About these data: all values are estimated by a machine-learned model of the named method and are neither calculated nor measured. Some random noise has been added.

The segregation energy (minimum dopant energy over interface sites minus its energy within the semiconductor) for the Ta interstitial at the buried interface of Sc5Sn3-covered Si(001) (remark: an idealized interface), according to ML-estimated r2SCAN, is -2.1 eV.
This section concerns the S-on-Si substitution at an interface site in the Ga/SiGe(001) stack (remark: an idealized interface), whose dopant segregation energy (best interface site relative to the semiconductor interior, negative if the interface is preferred) in ML-estimated r2SCAN is about -1.7 eV.
[ML-estimated r2SCAN] The segregation energy (final minus initial energy as the dopant leaves the semiconductor interior for the best interface site) for S at an interstitial site at the junction of EuSi2 (ThSi2 type) and Si(110) (remark: an idealized interface) is -4.3 eV.
For an extra F atom between lattice sites placed at the CaGe-on-SiGe(001) interface (remark: an idealized interface), we find the ML-estimated r2SCAN minimum segregation energy (interface minus semiconductor interior, at the most favourable site) to be about -2.67 eV.
Entry for an interface between Pd3B (relaxed from COD 1511295) and Si(001) containing substitutional Se on the Si site (remark: an idealized interface): ML-estimated r2SCAN segregation energy per atom (most stable interface position minus a position inside the semiconductor) = about -2.7 eV.
For an interstitial Zn atom at the interface between Ti5Sn3 (relaxed from COD 1541129) and Si(001) (remark: an idealized interface), we find the ML-estimated r2SCAN best-site segregation energy (interface minus semiconductor interior) to be about -2.59 eV.
For one Na atom in an interstitial position at the plane of contact between HfOs and Si(110) (remark: an idealized interface), we find the ML-estimated r2SCAN dopant segregation energy (positive if the dopant prefers the semiconductor interior to every interface site) to be -0.67 eV.
For the C_i defect located at the SiGe(001)/Bi (arsenic type) boundary (remark: an idealized interface), the interface segregation energy (referenced to the dopant inside the semiconductor, negative if the best interface site attracts it) at the ML-estimated r2SCAN level of theory is about -0.8 eV.
Density functional theory with ML-estimated r2SCAN puts the interface segregation energy for the Hf_i defect sitting between the CaGe film and the Si(110) surface (remark: an idealized interface) at -1.3 eV.
Entry for Mg occupying one Si site at the plane of contact between Zr and Si(111) (remark: an idealized interface): ML-estimated r2SCAN segregation energy = about -2.8 eV.
The ML-estimated r2SCAN data give the interface segregation energy (lowest-energy interface site minus semiconductor bulk site) for TiNi2Ga (relaxed from COD 1522461) on SiGe(001) with the Co interstitial at the interface (remark: an idealized interface) as -2.39 eV.
For the bulk-to-interface segregation energy for a single Sb atom replacing Ge at the plane of contact between La5Si3 and Ge(001) (remark: an idealized interface), the ML-estimated r2SCAN value is -1.66 eV.
